Throughout this document, values are a machine-learned model's estimates of what the named functional would produce, not calculations or measurements. Some random noise has been added.

This section concerns an aluminum dopant on a lanthanum site adjacent to a bismuth dopant on an oxygen site in hexagonal La2O3 (P-3m1, No. 164), whose binding energy E_b (neutral pair from neutral constituents, > 0 is attractive) in ML-HSE06 hybrid DFT is 1.40 eV.
With ML-HSE06 hybrid DFT, the complex binding energy for neutral defects (energy released on pairing) for interstitial Cr next to interstitial N in tetragonal SrTiO3 (I4/mcm) is 4.3 eV.
As for the scandium-sulfur pair (Sc_i–S_Sb) in gallium antimonide, the binding energy (positive if they attract) (between neutral defects) with ML-HSE06 hybrid DFT comes out at about 0.4 eV.
For the binding energy (separated minus paired, all defects neutral) for the 1NN complex of oxygen at a site normally held by Se with substitutional chromium on the Mo site in ML MoSe2, the ML-HSE06 hybrid DFT value is -0.06 eV.
ML-HSE06 hybrid DFT E_bind for neutral defects (isolated defects minus complex) for a S–Li defect pair (S_i–Li_In) in ZB InP: 0.7 eV.
ML-HSE06 hybrid DFT predicts the E_bind (neutral pair from neutral constituents, positive if bound) for the Sc-F pair (Sc_Si–F_O) in alpha-quartz SiO2 (P3221) to be 6.74 eV.
For sulfur substituting for fluorine adjacent to chlorine substituting for fluorine (S_{F}–Cl_{F}) in CaF₂ (calcium fluoride) (Fm3̄m), we find the ML-HSE06 hybrid DFT binding energy for neutral pair from neutral constituents (energy cost of separating the pair) to be 0.6 eV.
Q: What is the ML-HSE06 hybrid DFT binding energy (positive if they attract) (between neutral defects) for Ba on Al's site next to O on As's site in zinc-blende AlAs (F-43m)? A: 3.38 eV.
Question: For As on Al's site next to As on O's site in α-Al2O3 (R-3c), what is the complex binding energy for neutral defects (positive if bound) in ML-HSE06 hybrid DFT? Answer: 5.0 eV.
Within the ML-HSE06 hybrid DFT approximation, the binding energy for a single gold adatom taken up by a vacant Mo site in ML MoTe2 (remark: all defects neutral) takes the value 2.3 eV.
Applied to P on La's site next to interstitial F in hexagonal La2O3 (P-3m1), ML-HSE06 hybrid DFT gives the binding energy (energy cost of separating the pair) for neutral defects as about 3.6 eV.
What does ML-HSE06 hybrid DFT give for the pair binding energy for neutral defects (positive means attraction) of Ca_C-W_C in cubic diamond (C)? about 1.8 eV.
Result for a pair made of an Al dopant on a Sn site and a Si dopant on an O site in tetragonal stannous oxide, ML-HSE06 hybrid DFT level, binding energy (positive if they attract) (between neutral defects): -0.33 eV.
